At the ML model of a dielectric-dependent hybrid + spin-orbit coupling level, the β-(Al0.375Ga0.625)2O3/β-Al1.25In0.25Ga0.5O3 heterojunction, strained to β-AlIn0.5Ga0.5O3 (010) (remark: this method failed a lab check) shows a conduction band offset of β-Al1.25In0.25Ga0.5O3 with respect to β-Al0.75Ga1.25O3 of 0.0 eV.

According to ML-DFT (r2SCAN), Ca3YRhO6 (R-3c, No. 167) has a hole effective mass mp* of 4 mₑ.

At the ML-r²SCAN with HSE06 band edges level, PdSn4 on Ga2AsP(001) (remark: this method failed a lab check) shows a Schottky barrier Φn of 1.2 eV.

At the ML-r²SCAN+rVV10 level, RbTiSeN2 (P-1, No. 2) shows an electron effective mass m* of 2.1 mₑ.

According to ML-HSE06 + spin-orbit coupling, the In0.5Al0.125Ga0.375As/InAlAs (In content 87.5%) heterojunction, strained to InP (001) (remark: this method failed a lab check) has a valence band offset of In0.5Al0.125Ga0.375As with respect to In0.875Al0.125As of -0.1 eV.

At the ML-DFT (r2SCAN) level, Sr2YAgS4 (Pc) (remark: without LO-TO splitting) shows a top zone-centre optical mode of 297 cm^-1.

At the ML-r²SCAN+rVV10 level, Pr2Bi7O14 (P1, No. 1) shows an electron effective mass m* of 6 mₑ.

At the ML-r²SCAN with HSE06's shift level, niobium barium germanium lanthanum oxide glass (Ba/(Nb+Ba+Ge+La) = 0.27, Ge/(Nb+Ba+Ge+La) = 0.19, La/(Nb+Ba+Ge+La) = 0.17) (remark: a learned potential made the glass; this method failed a lab check) shows a predicted optical band gap Eg from the Tauc plot of 4.8 eV.

At the ML-DFT (r2SCAN) level, Fr3SrHg2F9 (P-3m1, No. 164) shows a hole effective mass mp* of 1.7 mₑ.

According to ML-DFT (r2SCAN), an amorphous SiO2–HfO2 dielectric stack whose strontium oxide interlayer contains 3.6×10¹⁴ cations per square centimetre (remark: a learned potential made the glass; this method failed a lab check; the HfO2 is largely crystalline) has a ΔVt of -1.15 V.

At the ML-DFT (r2SCAN) level, CdMn2SnO6 (P-1, No. 2) shows a B0 of 136 GPa.

At the ML-DFT (r2SCAN) level, a crystalline IrMo electrode on ZrO2, with 7 O/nm² at the interface (remark: a learned potential made the glass; this method failed a lab check) shows an EWF of 5.1 eV.